Estimated by a model fitted to DFT

When a pair made of a Cd atom occupying a C lattice site and Be at an interstitial site in 4H-silicon carbide (space group P6_3mc, no. 186) is calculated with surrogate HSE06 (remark: shallow levels aren't counted), the transition level above valence band (+2/+1) is 0.4 eV. When a pair made of a Sn atom occupying an Al lattice site and a Zn atom occupying an Al lattice site in alpha-aluminum oxide (space group R-3c, no. 167) is calculated with surrogate HSE06 (remark: shallow levels aren't counted), the transition level above valence band (+1/0) is 0.5 eV. When a pair made of an In atom occupying a Sn lattice site and a Li atom occupying a Sn lattice site in tetragonal tin monoxide is calculated with ML-predicted HSE06, the binding energy (positive if they attract) (In_Sn(-1) + Li_Sn(-1) + 2 h⁺ → In_Sn–Li_Sn(0)) is 0.18 eV. When Cd on Hf's site next to S on O's site in monoclinic HfO2 (space group P21/c) is calculated with estimated HSE06, the binding energy (positive if they attract) (Cd_Hf(-2) + S_O(+2) → Cd_Hf–S_O(0)) is 1.94 eV.